Estimates from a network trained on simulations (not first-principles results)

Task: estimate the ML-r2SCAN+rVV10 with HSE06 band edges result for ML GeSe in contact with VSe₂ (remark: this method failed a lab check).
Answer: electron barrier 1.68 eV

Task: estimate the ML-r2SCAN+rVV10 with HSE06 band edges result for monolayer GeS on Pt(111) (remark: this method failed a lab check).
Answer: electron barrier 1.17 eV

Q: What does ML-r2SCAN+rVV10 with HSE06 band edges give for monolayer PbI2 on VTe2 (remark: this method failed a lab check)?
A: The electron barrier is 0.61 eV.

Q: What does ML-r2SCAN+rVV10 with HSE06 band edges give for monolayer WSe2 on Pt3Sn(111) (remark: this method failed a lab check)?
A: The electron barrier is 0.97 eV.

Task: estimate the ML-r2SCAN+rVV10 with HSE06 band edges result for ML PdSe₂ in contact with Al(111) (remark: this method failed a lab check).
Answer: electron barrier 0.93 eV

Q: What does ML-r2SCAN+rVV10 with HSE06 band edges give for monolayer MoSSe (Se side down) on Pb(111) (remark: this method failed a lab check)?
A: The electron barrier is 0.60 eV.

Task: estimate the ML-r2SCAN+rVV10 with HSE06 band edges result for ML WSSe (Se side down) in contact with IrTe₂ (remark: this method failed a lab check).
Answer: electron barrier 1.45 eV

Q: What does ML-r2SCAN+rVV10 with HSE06 band edges give for ML GeS in contact with Rh(110) (remark: this method failed a lab check)?
A: The electron barrier is 0.98 eV.

Q: What does ML-r2SCAN+rVV10 with HSE06 band edges give for ML ZrSe₂ in contact with HfTe₂ (remark: this method failed a lab check)?
A: The electron barrier is 0.23 eV.

Q: What does ML-r2SCAN+rVV10 with HSE06 band edges give for monolayer WSi2N4 on RhTe2 (remark: this method failed a lab check)?
A: The electron barrier is 2.03 eV.

Task: estimate the ML-r2SCAN+rVV10 with HSE06 band edges result for monolayer h-BN on Mg(0001) (remark: this method failed a lab check).
Answer: electron barrier 2.53 eV

Q: What does ML-r2SCAN+rVV10 with HSE06 band edges give for monolayer arsenene on Pb(110) (remark: this method failed a lab check)?
A: The electron barrier is 0.57 eV.

Task: estimate the ML-r2SCAN+rVV10 with HSE06 band edges result for ML ZrS₂ in contact with HfSiS (remark: this method failed a lab check).
Answer: electron barrier 0.26 eV

Task: estimate the ML-r2SCAN+rVV10 with HSE06 band edges result for ML SnS in contact with Td-MoTe₂ (remark: this method failed a lab check).
Answer: electron barrier 1.62 eV

Q: What does ML-r2SCAN+rVV10 with HSE06 band edges give for ML SnO in contact with Cu(111) (remark: this method failed a lab check)?
A: The electron barrier is 1.47 eV.

Task: estimate the ML-r2SCAN+rVV10 with HSE06 band edges result for ML SnS in contact with Mg(0001) (remark: this method failed a lab check).
Answer: electron barrier 0.65 eV